Properties predicted by machine learning for known or invented materials:

Calculations on Fe₃Ni₂C (space group #213) with ML-r2SCAN yield an ε2 at 633 nm of 23.9.